Estimated by a model fitted to DFT

estimated r²SCAN+rVV10 predicts that the antifluorite Rh2P(110)/chalcopyrite CaGeN2(001) interface (remark: this method failed a lab check: work of separation) has a separation work of 2.23 J m⁻². estimated r²SCAN+rVV10 predicts that the hcp Os(0001)/cubic BeS(110) interface (remark: this method failed a lab check: work of separation) has a separation work of 1.65 J m⁻². estimated r²SCAN+rVV10 gives the orthorhombic LaRh(010)/cubic CdTe(110) interface (remark: this method failed a lab check: work of separation) a separation work of 1.22 J m⁻². estimated r²SCAN+rVV10 gives the TaN(10-10) (P-62m)/monoclinic TaAs2(10-1) interface a separation work of 2.28 J m⁻². estimated r²SCAN+rVV10 predicts that AgMg(110) on CoSi(001) (FeSi structure) (remark: this method has passed no lab check, and failed one on pairs that react) has an ideal work of separation (W_sep) of 2.41 J m⁻². estimated r²SCAN+rVV10 gives the γ′-Cu3Al(021)/tetragonal AuI(001) interface (remark: this method failed a lab check: work of separation) a separation work of 0.52 J m⁻². estimated r²SCAN+rVV10 predicts that the tetragonal Zr3Si(100)/hexagonal MoN(10-10) interface has a separation work of 3.91 J m⁻². estimated r²SCAN+rVV10 predicts that the tetragonal KAlF4(001)/cubic K2SnCl6(100) interface has a separation work of 0.21 J m⁻².